Cd6Te2Se3S (space group C2/m)
functional: ML-HSE06
normal-incidence reflectance below the band gap: 0.238

Hf3 O8 Ti1 (space group I4̄2m, tetragonal)
functional: ML-r2SCAN
polaron binding energy E_p (holes): 260 meV

Ba1 Ge1 Pt1 Sb1 (space group Cmcm, orthorhombic)
functional: ML-r2SCAN+rVV10
volume per atom: 25.3 Å³/atom

rhombohedral magnesium cyanamide (011̄2) on a cubic SrN₂O₆(100) substrate
functional: ML-r2SCAN+rVV10
minimum distance across the interface d_min: 2.24 Å

ScHgRe2O8 (space group P-3m1)
functional: ML-r2SCAN
total magnon bandwidth W_mag: 286 meV

Cu1 N1 O1 Si1 (space group Pmc2₁, orthorhombic)
functional: ML-r2SCAN
normal-incidence reflectance below the band gap: 0.127

SrLuMg4Ga2 (space group Pm-3m)
functional: ML-r2SCAN
luminous transmittance of a 10 nm thick film: 16.3 %

Ca1 Nb6 O23 Ta2 Y6 (space group R3̄, rhombohedral)
functional: ML-r2SCAN and HSE06
electronic part of the polarisability (α_el): 64.1 Å³ per formula unit

Ag1 Al1 S1 Se1 (space group P2₁/c, monoclinic)
functional: ML-r2SCAN and r2SCAN+rVV10
maximum polar LO phonon wavenumber: 484 1/cm

Bi4 Ca3 Ni4 (space group Immm, orthorhombic)
functional: ML-r2SCAN
elastic tensor component C13: 48 GPa

Ba1 O5 S1 Zn1 (space group C2/c, monoclinic)
functional: ML-r2SCANh
volumetric mass density: 4.45 g/cm³

Ge1 S2 Sn1 (space group Pmn2₁, orthorhombic), evaluated at temperature T = 300 K
functional: ML-r2SCAN+rVV10
percentage of lattice thermal conductivity from wave-like tunnelling: 3.3

Ge4 Rh2 Sc3 (space group C2/m, monoclinic)
functional: ML-r2SCAN
interband contribution to ε_2 at 0.75 eV: 37.6

Rh(111) on HfSi(111) (FeB structure)
functional: ML-r2SCAN+rVV10
remark: this method failed a lab check
Young contact angle θ_Y: 32 deg

B2 Be2 O5 (space group P2₁/c, monoclinic)
functional: ML-r2SCAN
e⁻ polaron binding energy: 221 meV

Sr₃MgSi₂O₈ (tristrontium magnesium disilicate) (space group P2₁/c, monoclinic), (100) surface plane
functional: ML-r2SCAN
estimated surface bandgap E_g: 3.85 eV